formula, space group, system, functional, remark, E_form (EF at midgap) [eV]
orthorhombic CuScSb2S5, Cmc21, "hydrogen substitutional on sulfur, under the most favorable growth conditions for the defect", ML-r2SCAN+rVV10 with HSE06 band edges, further charges may be stable, 1.49
orthorhombic Bi2GeO5, Cmc21, "tin substitutional on bismuth, under the most favorable growth conditions for the defect", ML-r2SCAN with HSE06 band edges, further charges may be stable, 1.56